Estimates from a network trained on simulations for possibly hypothetical materials (not first-principles results).

When CuZn(110) bonded to CdF2(111) (fluorite structure) is calculated with ML-r²SCAN+rVV10 with HSE06 band edges, the Ec − EF at the interface is 0.4 eV.
We ran ML-r²SCAN+rVV10 with HSE06 band edges on Fe(110) on LaGaO3(120) (orthorhombic perovskite structure) and found that its Ec − EF at the interface is 2.1 eV.
We ran ML-r²SCAN+rVV10 with HSE06 band edges on Sr(001) on YAlO3(100) (orthorhombic perovskite structure) and found that its Ec − EF at the interface is 2.1 eV.
We ran ML-r²SCAN+rVV10 with HSE06 band edges on Fe(110) bonded to SnO2(100) (rutile structure) and found that its Ec − EF at the interface is -0.4 eV.
We ran ML-r²SCAN+rVV10 with HSE06 band edges on Cu(111) bonded to BaSO4(100) (baryte structure) and found that its Ec − EF at the interface is 3.3 eV.
When Sn(100) bonded to CaWO4(001) (scheelite structure) is calculated with ML-r²SCAN+rVV10 with HSE06 band edges, the Ec − EF at the interface is 1.2 eV.
When Zn(0001) bonded to C(001) (diamond structure) is calculated with ML-r²SCAN+rVV10 with HSE06 band edges, the Ec − EF at the interface is 4.3 eV.
We ran ML-r²SCAN+rVV10 with HSE06 band edges on Cu(001) bonded to LiYF4(112) (scheelite structure) and found that its Ec − EF at the interface is 4.0 eV.
When Ta(110) on BaF2(111) (fluorite structure) is calculated with ML-r²SCAN+rVV10 with HSE06 band edges, the Ec − EF at the interface is 2.4 eV.
When Pd(001) bonded to LaPO4(010) (monazite structure) is calculated with ML-r²SCAN+rVV10 with HSE06 band edges, the Ec − EF at the interface is 4.2 eV.
When CuZn(110) bonded to SrMoO4(001) (scheelite structure) is calculated with ML-r²SCAN+rVV10 with HSE06 band edges, the Ec − EF at the interface is 0.9 eV.
We ran ML-r²SCAN+rVV10 with HSE06 band edges on CuAu(101) bonded to MgF2(100) (rutile structure) and found that its Ec − EF at the interface is 3.0 eV.
We ran ML-r²SCAN+rVV10 with HSE06 band edges on Hf(0001) bonded to Ta2O5(111) (B-type pentoxide structure) and found that its Ec − EF at the interface is 0.6 eV.
When Au(001) bonded to CeO2(110) (fluorite structure) is calculated with ML-r²SCAN+rVV10 with HSE06 band edges, the Ec − EF at the interface is 1.4 eV.
We ran ML-r²SCAN+rVV10 with HSE06 band edges on Cu(001) bonded to ZrO2(110) (polar orthorhombic hafnia structure) and found that its Ec − EF at the interface is 2.1 eV.
We ran ML-r²SCAN+rVV10 with HSE06 band edges on Cu3Au(111) on YF3(111) (β-YF3 structure) and found that its Ec − EF at the interface is 4.4 eV.